Estimates from a network trained on simulations for known or invented materials (not calculations):

compound  symmetry  system  theory  remark  result
Ni3Sc2S2  P-62c  -  ML-r²SCAN+rVV10  -  shear modulus 60 GPa
Ba3Ga2F12  Pnnm  interstitial Ga (Ga_i), in the growth that favours it most  ML-r²SCAN with HSE06 band edges  further charges may be stable  ΔHf (EF = E_VBM + Eg/2) 1.30 eV
AgMg8Au6  R-3  (11-23) surface  ML-DFT (r2SCAN)  -  workfunction 3.86 eV
monolayer WSSe (S side down) on Ti2CCl2  -  -  ML-r²SCAN+rVV10  -  rigid work of separation 0.29 J m-2
Ti6BiAs2  P-62m  -  ML-DFT (r2SCAN)  -  plasma energy 1.78 eV
MgGa3SnP5  R3m  temperature: 300  ML-DFT (r2SCAN)  -  lattice contribution to the thermal conductivity at room temperature (directional average, single isotope per element, r2SCAN + BTE) 31.7 W/(m K)
CaLa2VO6  P21/c  -  ML-r²SCAN+U and HSE06  -  electronic dielectric constant 4.48
Tl2FePt7Pb2  P4/mbm  -  ML-r²SCAN+rVV10  -  shear modulus 37.3 GPa
monoclinic CuNbO3 (110)/tetragonal Cu2HgSiTe4 (001) interface  -  -  ML-r²SCAN+rVV10 with HSE06 band edges  -  valence band discontinuity ΔEv (positive if higher in CuNbO3) -1.69 eV
In2GeTe  I-42d  interstitial H (H_i), in the growth that favours it most  ML-r²SCAN+rVV10 with HSE06 band edges  further charges may be stable  ΔHf (EF = E_VBM + Eg/2) 1.20 eV
Ca3PdBi2  Pnma  (201) face  ML-r²SCAN+rVV10  -  workfunction 3.35 eV
HgH8C10N2O2  P-1  -  ML-r²SCAN+rVV10  -  hole effective mass mh* 4.0 m_e